Output of a DFT surrogate for possibly hypothetical materials

According to ML-r2SCAN with HSE06's shift, amorphous Ge27Se64Te9 (remark: a learned potential made the glass; this method failed a lab check) has an estimated Tauc gap of 1.5 eV.
According to ML-r2SCAN with HSE06's shift, amorphous Y55Lu24Hf21 oxide (remark: a learned potential made the glass; this method failed a lab check) has an estimated Tauc gap of 5.3 eV.
At the ML-r2SCAN with HSE06's shift level, non-crystalline SiYON (25.3 at.% Si, 13.6 at.% Y, 40.9 at.% O and 20.1 at.% N) (remark: a learned potential made the glass; this method failed a lab check) shows an estimated Tauc gap of 4.8 eV.
According to ML-r2SCAN with HSE06's shift, non-crystalline Sn-Ca-O (cation ratio Sn:Ca = 84:16) (remark: a learned potential made the glass; this method failed a lab check) has an estimated Tauc gap of 2.5 eV.
According to ML-r2SCAN with HSE06's shift, non-crystalline In-Ti-O (cation ratio In:Ti = 90:10) (remark: a learned potential made the glass; this method failed a lab check) has an estimated Tauc gap of 2.4 eV.
According to ML-r2SCAN with HSE06's shift, a-Ba-Ge-Sb (16 at.% Ge and 5 at.% Sb, balance Ba) (remark: a learned potential made the glass; this method failed a lab check) has an estimated Tauc gap of 1.7 eV.
At the ML-r2SCAN with HSE06's shift level, amorphous Zr92Si8 oxide (remark: a learned potential made the glass; this method failed a lab check) shows an estimated Tauc gap of 5.1 eV.
At the ML-r2SCAN with HSE06's shift level, amorphous Lu61Al26La13 oxide (remark: a learned potential made the glass; this method failed a lab check) shows an estimated Tauc gap of 5.4 eV.
According to ML-r2SCAN with HSE06's shift, non-crystalline hafnium tantalum lead oxide (Hf0.47Ta0.33Pb0.2O1.965) (remark: a learned potential made the glass; this method failed a lab check) has an estimated Tauc gap of 4.3 eV.
According to ML-r2SCAN with HSE06's shift, amorphous Ge23As13Sb6Te58 (remark: a learned potential made the glass; this method failed a lab check) has an estimated Tauc gap of 0.6 eV.
According to ML-r2SCAN with HSE06's shift, amorphous Si46Y28Al13Hf13 oxynitride with 33% N (remark: a learned potential made the glass; this method failed a lab check) has an estimated Tauc gap of 4.4 eV.
According to ML-r2SCAN with HSE06's shift, non-crystalline Se-As-Ge-Te (34 at.% As, 16 at.% Ge and 12 at.% Te, balance Se) (remark: a learned potential made the glass; this method failed a lab check) has an estimated Tauc gap of 1.2 eV.
At the ML-r2SCAN with HSE06's shift level, amorphous Ag55Ti21Se24 (remark: a learned potential made the glass; this method failed a lab check) shows an estimated Tauc gap of 1.9 eV.
At the ML-r2SCAN with HSE06's shift level, a-Ta7Ag3 (remark: a learned potential made the glass; this method failed a lab check) shows an estimated Tauc gap of 2.5 eV.
At the ML-r2SCAN with HSE06's shift level, amorphous Ga85Ba15 oxynitride with 66% N (remark: a learned potential made the glass; this method failed a lab check) shows an estimated Tauc gap of 2.6 eV.
According to ML-r2SCAN with HSE06's shift, amorphous La81Ge10Ta9 oxide (remark: a learned potential made the glass; this method failed a lab check) has an estimated Tauc gap of 5.0 eV.
According to ML-r2SCAN with HSE06's shift, non-crystalline silicon zirconium bismuth oxide (Si0.68Zr0.23Bi0.09O1.955) (remark: a learned potential made the glass; this method failed a lab check) has an estimated Tauc gap of 5.4 eV.
At the ML-r2SCAN with HSE06's shift level, amorphous C6Sb7Te40Se47 (remark: a learned potential made the glass; this method failed a lab check) shows an estimated Tauc gap of 0.8 eV.
At the ML-r2SCAN with HSE06's shift level, amorphous Ge35Sn12Te53 (remark: a learned potential made the glass; this method failed a lab check) shows an estimated Tauc gap of 0.3 eV.
At the ML-r2SCAN with HSE06's shift level, non-crystalline AlHfON (31.2 at.% Al, 7.8 at.% Hf, 57.9 at.% O and 3 at.% N) (remark: a learned potential made the glass; this method failed a lab check) shows an estimated Tauc gap of 5.4 eV.
At the ML-r2SCAN with HSE06's shift level, non-crystalline La-Si-O (cation ratio La:Si = 85:15) (remark: a learned potential made the glass; this method failed a lab check) shows an estimated Tauc gap of 5.2 eV.
At the ML-r2SCAN with HSE06's shift level, amorphous Zr39Hf23Ti21La17 oxide (remark: a learned potential made the glass; this method failed a lab check) shows an estimated Tauc gap of 4.5 eV.
According to ML-r2SCAN with HSE06's shift, non-crystalline Se-S-Ge (25 at.% S and 18 at.% Ge, balance Se) (remark: a learned potential made the glass; this method failed a lab check) has an estimated Tauc gap of 1.9 eV.
According to ML-r2SCAN with HSE06's shift, non-crystalline lead tungsten tellurium oxide (Pb0.57W0.36Te0.07O1.79) (remark: a learned potential made the glass; this method failed a lab check) has an estimated Tauc gap of 3.7 eV.